Estimates, from a fitted model

For each compound: ML-estimated characteristic Debye temperature [K]; ML-estimated volume per atom [Å³/atom]; ML-estimated melting point T_m [K]; ML-estimated heat of formation [eV/atom]; ML-estimated compression modulus [GPa]
In2Pd3 = 235 16.6 1338 -0.60 134
NbNi$_{2}$Pb intermetallic (space group Fm$\bar{3}$m) = 172 15.1 1452 -0.12 150
NaBi$_{2}$ intermetallic = 123 31 697 -0.24 32.7
V$_{2}$AsSi$_{0.04}$C$_{0.96}$ = 577 11.9 2115 -0.57 208
Mg$_{3}$Sb$_{0.0995}$Ga$_{0.398}$Bi$_{1.4925}$Te$_{0.01}$ = 201 26 992 -0.34 42.7
Nb$_{0.65}$Zr$_{0.35}$ intermetallic = 202 19.8 2033 -0.05 138
tantalum iron cobalt telluride TaFe$_{1.17}$Co$_{0.06}$Te$_{3}$ = 180 24 1253 -0.31 36.2
Si5Zn14S24 = 338 20 1454 -0.98 59
CuTe$_{0.63}$Rh$_{2}$Se$_{3.37}$ = 194 19.6 1193 -0.44 92
Er$_{0.95}$Pr$_{0.05}$ intermetallic = 186 31 1646 -0.08 44.3
TaTe$_{0.6}$Se$_{1.4}$ = 172 23 1504 -0.77 46.8
Lu6CoO12 (space group R-3) = 374 12.4 2082 -3.39 167
YbAs$_{12}$Rh$_{4}$ = 325 18.2 1406 -0.52 128
HfTe2Al = 225 25 1603 -0.73 53
ZrBe$_{2}$ intermetallic = 553 13.3 1912 -0.28 120
Y$_{0.8}$La$_{0.2}$InPd intermetallic = 216 22 1553 -0.85 87